Task: estimate the ML-r2SCAN result for the (010) facet of Na8Pa2O9 (space group P-1).
Answer: E_surf 0.61 J/m^2

Q: What does ML-r2SCAN give for CaSn2Se4F2 (space group Aea2) (temperature: 300)?
A: The average lattice thermal conductivity κ_L at 300 K without isotope scattering (Boltzmann transport equation, r2SCAN) is 1.50 W/m·K.

Task: estimate the ML-r2SCAN+rVV10 result for amorphous 59.9ZnO–19.8In2O3–20.4SnO2 (mol%) (remark: a learned potential made the glass).
Answer: Young modulus 106 GPa

Task: estimate the ML-r2SCAN result for a dilute W impurity in Ru (space group P6_3/mmc).
Answer: solution energy referenced to the solute's elemental chemical potential -0.19 eV

Q: What does ML-r2SCAN give for the (21-30) facet of TiSi4C5 (space group P6_3/mmc)?
A: The electron work function is 4.92 eV.

Task: estimate the ML-r2SCAN+rVV10 with HSE06 band edges result for kesterite CZTS(100) with a rhombohedral ferric oxide (01-12) overlayer.
Answer: band offset VBM(film) − VBM(substrate) -1.45 eV

Task: estimate the ML-r2SCAN result for the (211) facet of Ti4Rh7Sb6 (space group Im-3m).
Answer: electron work function 4.28 eV

Task: estimate the ML-r2SCAN result for Mg6Cd2Ga5Ag3S17 (space group Cm).
Answer: elastic shear modulus 20.4 GPa

Q: What does ML-HSE06 + spin-orbit coupling give for the Zn0.5625Cd0.0625Mg0.375S0.125Te0.875/gallium antimonide heterojunction, pseudomorphic on InP(110) (remark: this method failed a lab check)?
A: The band offset CBM(second layer) − CBM(first layer) is -0.36 eV.

Task: estimate the ML-r2SCAN result for the (100) facet of LaMnVO (space group P4/nmm).
Answer: electron work function 2.89 eV

Q: What does ML-r2SCAN+rVV10 give for amorphous 75TeO2–17.5La2O3–7.5Al2O3 (mol%) (remark: a learned potential made the glass)?
A: The Young modulus is 49.9 GPa.

Task: estimate the ML-r2SCAN+rVV10 result for the (10-10) facet of KLiS (space group P6_3/mmc) (from the bulk band edges).
Answer: ionisation energy 3.39 eV

Q: What does ML-r2SCAN0 give for MgAs2 (space group Pa-3)?
A: The static relative permittivity is 13.1.

Q: What does ML-r2SCAN give for the (021) facet of Ti3TaC4 (space group Cmmm)?
A: The r²SCAN adsorption energy of H is -0.26 eV.

Q: What does ML-r2SCAN+rVV10 with HSE06 band edges give for hexagonal Ta2GaC(0001)/orthorhombic Ca3SiO(110) (remark: this method failed a lab check)?
A: The Schottky barrier height for electrons is 0.71 eV.

Q: What does ML-r2SCAN+rVV10 give for F-43m InP(110) on P-43m Cu3TaSe4(100) (remark: this method failed a lab check)?
A: The work of separation W_sep is 0.67 J/m^2.